Machine-learning estimates, not calculations

compound  functional  remark  work of separation [J/m²]
R-3m Bi2Se3(0001) on P-3m1 ThCu2P2(10-11)  surrogate r2SCAN+rVV10  -  0.67
film of Fm-3m PmPo(100) on I4/mcm CoSn2(110)  surrogate r2SCAN+rVV10  -  1.3
film of I4_1md NbAs(001) on P6_3/mmc Hf(10-10)  surrogate r2SCAN+rVV10  -  4.39
film of I4/mcm Ta2Ni(101) on P6_3/mmc Ti2AlN(0001)  surrogate r2SCAN+rVV10  -  4.66
film of Fm-3m Ag(110) on Pm-3n W(111)  surrogate r2SCAN+rVV10  -  3.29
film of P-6m2 MoP(10-10) on C2/c Y2SiO5(10-1)  surrogate r2SCAN+rVV10  this method failed a lab check: work of separation  0.94
film of Pca2_1 HfO2(110) on I4/mmm Ba2HfS4(001)  surrogate r2SCAN+rVV10  -  1.43
film of I-42m V3S(110) on Fm-3m TbTe(100)  surrogate r2SCAN+rVV10  -  1.6
R-3m CdCl2(0001) on R-3 CaMgC2O6(10-14)  surrogate r2SCAN+rVV10  -  0.21
film of P6_3/m Nb3S4(10-10) on P-3m1 Ta2C(10-10)  surrogate r2SCAN+rVV10  -  2.76
Pmn21 Cu2MgSiS4(010) on P63/mmc LaSeF(0001)  surrogate r2SCAN+rVV10  -  0.44
film of F-43m CuI(110) on Fd-3m Si(100)  surrogate r2SCAN+rVV10  -  0.75
film of I4/mcm CoSn2(110) on R-3m PtCoO2(01-12)  surrogate r2SCAN+rVV10  -  1.86
film of Fm-3m LaS(100) on Fd-3m LiZn(100)  surrogate r2SCAN+rVV10  -  1.2
film of Fm-3m ThN(100) on Im-3m Na(111)  surrogate r2SCAN+rVV10  -  0.55
Pm-3m NbIr3(100) on Pm-3n Nb3Au(100)  surrogate r2SCAN+rVV10  -  5.16